Rough figures, taken from calculations and perturbed at random.

Question: For Y on Hf's site next to Y on Hf's site in HfSiO4 (I41/amd), what is the Ec − ε(0/-) in approximate HSE? Answer: about 6.79 eV.
The approximate HSE result for the Ec − ε(0/-) of a hafnium-on-aluminum substitution complexed with a fluorine-on-oxygen substitution (HfAl–FO) in θ-Al2O3 (C2/m, #12) is about 1.29 eV.
The Ec − ε(2-/3-) obtained with approximate HSE for a nitrogen vacancy complexed with an aluminum-on-silicon substitution (VN–AlSi) in β-Si3N4 (remark: at or just beyond a band edge in HSE06) is about -0.55 eV.
Estimated Ec − ε(-/2-) for a scandium-on-silicon substitution complexed with a scandium-on-silicon substitution (ScSi–ScSi) in 4H-SiC (approximate HSE): about 2.2 eV.
We consider a zinc-on-aluminum substitution complexed with a hafnium-on-aluminum substitution (ZnAl–HfAl) in AlN, for which the approximate HSE Ec − ε(0/-) is 0.23 eV.
When a boron vacancy complexed with an aluminum-on-boron substitution (VB–AlB) in h-BN (remark: Al_B–v_B(0) has rearranged away from the named sites) is treated with approximate HSE, the Ec − ε(0/-) is about 2.83 eV.
The table lists the approximate HSE Ec − ε(0/-) for Mg on Si's site next to Mg on Si's site in alpha-quartz SiO2 (P3221) (remark: Mg_Si–Mg_Si can rearrange into a lower defect) as about 5.0 eV.
Approximate HSE Ec − ε(3+/2+) for a carbon-on-silicon substitution complexed with a carbon-on-nitrogen substitution (CSi–CN) in β-Si3N4: about 5.61 eV.
For the Ec − ε(0/-) for a germanium-on-silicon substitution complexed with a beryllium-on-silicon substitution (GeSi–BeSi) in 4H-SiC, the approximate HSE value is 3.02 eV.
In the case of In on Si's site next to Te on Si's site in diamond cubic Si (Fd-3m), the Ec − ε(+/0) from approximate HSE is -0.66 eV.
According to approximate HSE, the Ec − ε(+/-) for P on Te's site in zinc-blende CdTe (F-43m) (remark: the host may rearrange around P_Te(+1)) equals about 1.5 eV.
Evaluating the Ec − ε(0/2-) for a gallium-on-magnesium substitution complexed with a gallium-on-magnesium substitution (GaMg–GaMg) in MgO with approximate HSE gives about 0.81 eV.
If you need the Ec − ε(+/-) for a lithium interstitial complexed with a substitutional carbon dopant (Li(i)–C(Ge)) in Ge (remark: the host may rearrange around C_Ge–Li_i(-1); at or just beyond a band edge in HSE06), approximate HSE gives -0.15 eV.
